ML-r²SCAN predicts that amorphous Hf59Nb41 oxide (remark: a learned potential made the glass) has an εs of 20.2.
ML-r²SCAN gives amorphous Al75B21Ta4 oxide (remark: a learned potential made the glass) an εs of 7.8.
ML-r²SCAN gives amorphous Lu₃₅Ge₄₈Sb₁₇ (remark: a learned potential made the glass) an εs of 20.5.
ML-r²SCAN gives amorphous Ge38As19S23Se20 (remark: a learned potential made the glass) an εs of 14.5.